- orthorhombic mercury tin selenide HgSn3Se4 (space group No. 31), Sn monovacancy, in the growth that favours it most: ML-r²SCAN+rVV10 with HSE06 band edges (remark: further charges may be stable) formation energy with Fermi level in mid gap 0.1 eV
- tetragonal CuFSrTe (space group No. 129), Na substituting for Sr, in the growth that favours it most: ML-r²SCAN with HSE06 band edges (remark: further charges may be stable) formation energy with Fermi level in mid gap -0.7 eV
- orthorhombic zinc beryllium oxide Zn2BeO3 (space group No. 44), Li substituting for Be, in the growth that favours it most: ML-r²SCAN with HSE06 band edges (remark: further charges may be stable) formation energy with Fermi level in mid gap 0.3 eV
- orthorhombic ordered GeTe0.25Se0.75 (space group No. 31), F substituting for Te: an ML model of the study of a defect (r²SCAN+rVV10, against HSE06's band edges) (remark: further charges may be stable) defect's formation energy in mid-gap, under the growth that favours it 1.2 eV
- triclinic In2Se3TeZn (space group No. 1), N substituting for Te, in the growth that favours it most: ML-r²SCAN+rVV10 with HSE06 band edges (remark: further charges may be stable) formation energy with Fermi level in mid gap 3.0 eV
- BiRhS (space group P213), interstitial O, in the growth that favours it most: ML-r²SCAN with HSE06 band edges (remark: further charges may be stable) formation energy with Fermi level in mid gap 2.1 eV
- hexagonal AsBBa3O3 (space group No. 194), K substituting for Ba, in the growth that favours it most: ML-r²SCAN with HSE06 band edges (remark: further charges may be stable) formation energy with Fermi level in mid gap -0.3 eV
- trigonal Al3AsS3 (space group No. 156), Pt substituting for Al, in the growth that favours it most: ML-r²SCAN with HSE06 band edges (remark: further charges may be stable) formation energy with Fermi level in mid gap 2.9 eV
- triclinic Cr4GeO2S6 (space group No. 1), Ge monovacancy, in the growth that favours it most: ML-r²SCAN+rVV10 with HSE06 band edges (remark: further charges may be stable) formation energy with Fermi level in mid gap 1.9 eV
- FrRbVS3 (space group C2/m), Ba on Rb's site, in the growth that favours it most: ML-r²SCAN+rVV10 with HSE06 band edges (remark: further charges may be stable) formation energy with Fermi level in mid gap 0.2 eV
- ErVO4 (space group I41/a), Pr on Er's site: an ML model of the study of a defect (r²SCAN, against HSE06's band edges) (remark: further charges may be stable) defect's formation energy in mid-gap, under the growth that favours it 0.3 eV
- monoclinic potassium hydrogen disilicate (space group No. 12), As substituting for K, in the growth that favours it most: ML-r²SCAN with HSE06 band edges (remark: further charges may be stable) formation energy with Fermi level in mid gap 3.0 eV
- orthorhombic yttrium gallium telluride YGaTe3 (space group No. 36), Te monovacancy, in the growth that favours it most: ML-r²SCAN with HSE06 band edges (remark: further charges may be stable) formation energy with Fermi level in mid gap 2.0 eV
- rhombohedral barium tin niobium oxide Ba6SnNb4O18 (space group No. 166), Mn substituting for Sn, in the growth that favours it most: ML-r²SCAN with HSE06 band edges (remark: further charges may be stable) formation energy with Fermi level in mid gap -0.1 eV
- monoclinic Ca2O17P6 (space group No. 4), Gd substituting for Ca, in the growth that favours it most: ML-r²SCAN with HSE06 band edges (remark: further charges may be stable) formation energy with Fermi level in mid gap 0.6 eV
- Y2Si2O7 (space group P21/c), interstitial Li: an ML model of the study of a defect (r²SCAN, against HSE06's band edges, with one trapped carrier's self-interaction removed) (remark: further charges may be stable) defect's formation energy in mid-gap, under the growth that favours it -0.1 eV
- Ca8Sn4S3O9 (space group P-1), interstitial S, in the growth that favours it most: ML-r²SCAN with HSE06 band edges (remark: further charges may be stable) formation energy with Fermi level in mid gap 1.8 eV
- triclinic O9Ru2Si2 (space group No. 1), interstitial Ru, in the growth that favours it most: ML-r²SCAN with HSE06 band edges (remark: further charges may be stable) formation energy with Fermi level in mid gap 1.5 eV
- monoclinic AsIn3P2 (space group No. 9), Ga substituting for P, in the growth that favours it most: ML-r²SCAN+rVV10 with HSE06 band edges (remark: further charges may be stable) formation energy with Fermi level in mid gap 1.8 eV
- tetragonal silver cadmium aluminum sulfide AgCd2AlS4 (space group No. 121), Fe substituting for Al, in the growth that favours it most: ML-r²SCAN with HSE06 band edges (remark: further charges may be stable) formation energy with Fermi level in mid gap 0.3 eV
- monoclinic ordered Ga0.25Al0.75N (space group No. 6), Hf substituting for Ga, in the growth that favours it most: ML-r²SCAN with HSE06 band edges (remark: further charges may be stable) formation energy with Fermi level in mid gap 1.1 eV
- monoclinic molybdenum(VI) oxide (space group No. 14), Re substituting for Mo: an ML model of the study of a defect (r²SCAN, against HSE06's band edges) (remark: further charges may be stable) defect's formation energy in mid-gap, under the growth that favours it -0.3 eV
- Ba3Sr6Zn5O14 (space group Pnnm), Li on Zn's site: an ML model of the study of a defect (r²SCAN, against HSE06's band edges) (remark: further charges may be stable) defect's formation energy in mid-gap, under the growth that favours it -0.3 eV
- hexagonal ordered WSe1.5S0.5 (space group No. 194), S monovacancy, in the growth that favours it most: ML-r²SCAN+rVV10 with HSE06 band edges (remark: further charges may be stable) formation energy with Fermi level in mid gap 2.3 eV